crystal  symmetry  system  theory  remark  result
rock-salt NaI(100) grown on InSe(0001) (P6₃/mmc)  -  -  ML-r²SCAN+rVV10 with HSE06 band edges  -  valence offset (film less substrate) -0.47 eV
niobium  -  silicon dissolved at low concentration  ML-r2SCAN meta-GGA  -  heat of solution from its element -1.10 eV
CrGd₂MgO₆  P-1  -  ML-r²SCAN+U+rVV10  -  bulk modulus 173 GPa
(Al₂O₃)₀.₆₄(Nb₂O₅)₀.₃₆ glass  -  -  ML-r²SCAN+rVV10  a learned potential made the glass  Young's modulus 122 GPa
TiAl(101)/zircon-type ZrSiO₄(101) interface  -  -  ML-r²SCAN+rVV10 with HSE06 band edges  -  electron barrier 2.05 eV
AlO₆TeY  P-31c  -  ML-r²SCAN+U and HSE06  -  electronic permittivity 3.36
SmY3Cu5Pd5Ru2  P-1  -  ML-r2SCAN meta-GGA  -  shear modulus 45.0 GPa
I-copper tungsten selenide  -  -  ML-r2SCAN meta-GGA  -  electronic permittivity by r2SCAN 7.29
In₀.₂₅Ga₀.₇₅P₀.₃₇₅Sb₀.₆₂₅/In₀.₈₇₅Ga₀.₁₂₅As₀.₀₆₂₅P₀.₉₃₇₅ heterostructure on In₀.₈₁₂₅Al₀.₁₈₇₅As(001)  -  -  ML-HSE06 + spin-orbit coupling  this method failed a lab check  hole barrier from the first layer into the second 0.64 eV
stack with a mixed oxide of silver (75%) and niobium (25%) between amorphous SiO₂ and amorphous HfO₂  -  -  ML-r2SCAN meta-GGA  a learned potential made the glass; this method failed a lab check; the HfO2 is largely crystalline  threshold shift -0.860 V
Ca₃N₄W  Pmn2₁  tantalum dopant on a tungsten site (Ta_W)  ML-DD-RSH-CAM  further charges may be stable  transition level above valence band (0/-1) 1.32 eV
Na₂₆O₃₂Ta₇Tl  P1  -  ML-r2SCAN meta-GGA  -  shear modulus 41.3 GPa
Al₇CuFe₈Hf₃Ni  R3m  -  ML-r2SCAN meta-GGA  -  energy of formation -0.27 eV per atom
Hf₄O₁₅Sr₈  Pmmm  -  ML-r2SCAN meta-GGA  -  energy of formation -3.28 eV per atom
Cu₃Au(111)/1L MoS₂ contact  -  -  ML-r²SCAN+rVV10  -  unrelaxed work of separation 0.84 J/m²
Nb₂S₉  P-1  chlorine dopant on a sulfur site (Cl_S)  ML-HSE06 hybrid DFT  further charges may be stable  transition level above valence band (0/-1) 0.56 eV
TiAlSb  P4/nmm  (100) surface  ML-r2SCAN meta-GGA  -  work function 4.23 eV
BiCa₆Ga₂  Immm  calcium vacancy diffusion, path: the easiest  ML-r²SCAN on a learned potential's paths  -  migration barrier 0.47 eV
amorphous La2Si2O7 on SiGe  -  -  ML-r²SCAN with hybrid band edges  a learned potential made the glass; this method failed a lab check  electron barrier 2.89 eV
O₈RbRe₂Tl  P4/n  (100) facet  ML-r2SCAN meta-GGA  -  surface energy 0.17 J/m²
(Ta₂O₅)₀.₈₀₂(TiO₂)₀.₁₉₈ glass  -  -  ML-r²SCAN+rVV10  a learned potential made the glass  Young's modulus 94 GPa
Si₀.₆₈Mg₀.₁₇La₀.₁₅O₀.₉₁N₀.₅₆ glass  -  -  an ML model of a learned potential  -  density 3.46 g/cm³
MoNi₂Pt₆  C2/m  (001) facet  ML-r2SCAN meta-GGA  -  surface energy 1.80 J/m²
CdLi₂Se₄Si  Pmn2₁  silicon monovacancy (V_Si), in the growth that favours it most  ML-r²SCAN with HSE06 band edges  further charges may be stable  formation energy with Fermi level in mid gap 2.29 eV
PSScSe₃  P-1  oxygen dopant on a selenium site (O_Se)  ML-r²SCAN+rVV10 with HSE06 band edges  further charges may be stable  transition level above valence band (+1/0) 0.09 eV
crystalline NbZrOs2 on amorphous HfO2  -  -  ML-r2SCAN meta-GGA  a learned potential made the glass  unrelaxed work of separation 3.54 J/m²
LiPt2Ag12Ir21  P-3m1  (0001) surface  an ML model of the study of adsorption in HSE06+D4 (starting from r²SCAN's structures)  -  adsorption energy of CO by HSE06+D4 -0.83 eV
CrCs₆F₂₀Mo₃O₃Tl₃  I4mm  -  ML-r²SCAN+U  -  mean electron mass 19.9 electron masses
P63/mmc AuSn(10-11) on Pnma LaYO3(100)  -  -  ML-r²SCAN+rVV10  this method failed a lab check  work of separation 1.08 J/m²
TiN(001)/zircon-type HfSiO₄(100) interface  -  -  ML-r²SCAN+rVV10 with HSE06 band edges  -  electron barrier 1.71 eV
CGe₂Mo₂Th  P4/mmm  -  ML-r2SCAN meta-GGA  -  energy of formation -0.42 eV per atom
AuCdS₂  P-1  temperature: 300  ML-r2SCAN meta-GGA  -  mean lattice thermal conductivity with one isotope of each element at 300 K by the Boltzmann equation in r2SCAN 2.14 W/(m K)